Surrogate-model predictions

According to ML-r2SCAN+rVV10, cubic HfN(100) on a trigonal Te(10-10) substrate (remark: this method failed a lab check: work of separation) has a work of separation of 1.64 J/m².
At the ML-r2SCAN+rVV10 level, tetragonal Ti2N(210) on a fluorite CaF2(110) substrate (remark: this method failed a lab check: work of separation) shows a work of separation of 0.91 J/m².
According to ML-r2SCAN+rVV10, tetragonal CrO2(110) on a bcc V(100) substrate has a work of separation of 5.24 J/m².
According to ML-r2SCAN+rVV10, rhombohedral BaTiO3(11-20) on a monoclinic SrGa4O7(110) substrate has a work of separation of 1.46 J/m².
According to ML-r2SCAN+rVV10, Nb(110) on RuO2(100) (rutile structure) (remark: this method has passed no lab check, and failed one on pairs that react) has a work of separation of 4.9 J/m².
At the ML-r2SCAN+rVV10 level, orthorhombic Ti6Ge5(010) on a cubic TmAu(100) substrate shows a work of separation of 2.86 J/m².
At the ML-r2SCAN+rVV10 level, cubic Ir(100) on a rhombohedral NiS(11-20) substrate shows a work of separation of 3.15 J/m².
According to ML-r2SCAN+rVV10, tetragonal Ca4As2O(101) on a rhombohedral Al4C3(0001) substrate has a work of separation of 0.82 J/m².
According to ML-r2SCAN+rVV10, monoclinic NbTe2(20-1) on an orthorhombic Si2N2O(100) substrate (remark: this method failed a lab check: work of separation) has a work of separation of 0.67 J/m².
According to ML-r2SCAN+rVV10, hexagonal Re(0001) on a cubic Cs2PtCl6(100) substrate (remark: this method failed a lab check: work of separation) has a work of separation of 0.41 J/m².
At the ML-r2SCAN+rVV10 level, cubic LuMg(110) on a TiSi2(010) [Fddd] substrate shows a work of separation of 2.61 J/m².
At the ML-r2SCAN+rVV10 level, hexagonal Sc5Ge3(0001) on a hexagonal Ti2AlC(0001) substrate shows a work of separation of 3.4 J/m².